Surrogate-model predictions (not calculations):

Hf2ZrO6 (010) (C2/m, monoclinic) (from the bulk band edges) was studied in ML-DFT-r2SCAN, where its valence band maximum below the vacuum level equals 6.75 eV. Within ML-r2SCAN+rVV10, P21212 Pd7Se4(110) on Pa-3 SrN2O6(100) (remark: this method failed a lab check) is found to have a separation work of 0.40 J/m².